These calculated values have been blurred a little, so none is exact

With approximate HSE06, we obtain for a vacant O site beside Mg at a Zr site in monoclinic ZrO2 a complex binding energy, Mg_Zr(-2) + v_O(+1) → Mg_Zr–v_O(-1) of 0.61 eV. Calculations on F in place of one O atom next to a vacancy on the O site in cubic Sc2O3 (Ia-3) with approximate HSE06 yield a +2/+1 level, VBM-referenced of 4.14 eV.